Calculated results with some random noise added

compound	space group	case	functional	remark	result
monoclinic ZrO2	-	complex of the Ta_Zr substitutional defect and an interstitial H atom at nearest-neighbour separation	approximate HSE06	-	fixed-charge binding energy for Ta_Zr(+1) + H_i(+1) → Ta_Zr–H_i(+2) -0.52 eV
cubic Sc2O3	Ia-3	N_O-Si_Sc pair	approximate HSE06	N_O–Si_Sc(+6) may not be converged; the host may rearrange around N_O–Si_Sc(+6)	complex binding energy, N_O(+4) + Si_Sc(+1) + h⁺ → N_O–Si_Sc(+6) 0.56 eV
monoclinic HfO2	-	O vacancy	approximate HSE06	-	transition level below conduction band (0/-1) 0.12 eV
Si-I	-	Bi-on-Si substitution in the first coordination shell of the Au_Si substitutional defect	approximate HSE06	at or just beyond a band edge in HSE06	depth of the +2/+1 level below the CBM 1.41 eV
α-quartz SiO2	-	B on Si's site next to N on O's site	approximate HSE06	-	transition level above valence band (+1/0) 1.99 eV
theta-Al2O3	-	H interstitial	approximate HSE06	-	transition level above valence band (+1/-1) 4.7 eV
fluorite CaF2	-	-1 state of Al on Ca moving with a neighbouring V_Ca	approximate r2SCAN	-	migration energy (in all three dimensions) 1.4 eV
cubic CdTe	-	one Ga atom in place of a host Cd atom and one P atom in place of a host Te atom side by side	approximate HSE06	the host may rearrange around P_Te(+1)	equilibrium binding energy at the valence band's top 0.28 eV
BeO	P63mc	N_O–V_O complex [-1], wurtzite	approximate r2SCAN	At the highest saddle the closed shell isn't the lowest electronic state	rate-limiting migration barrier (within the (0 0 1) plane) 5.81 eV
rutile TiO2	-	interstitial Cl atoms in charge state -1	approximate r2SCAN	r2SCAN's barrier changed by +0.42 eV from the smaller supercell to the larger, so it may not be converged in the cell's size; In r2SCAN another form that isn't compact lies up to 0.5 eV below the one that the barrier counts from	energy barrier for diffusion (excluding formation) (in all three dimensions) 1.93 eV
wurtzite GaN	-	B_Ga substitution paired with O replacing a N atom	approximate HSE06	-	binding energy (attraction positive) for B_Ga(0) + O_N(+1) → B_Ga–O_N(+1) 0.39 eV
beta-Si3N4	-	vacancy of Si next to interstitial H	approximate HSE06	the host may rearrange around v_Si–H_i(0); the host may rearrange around v_Si–H_i(-1)	0/-1 thermodynamic level (from VBM) 0.57 eV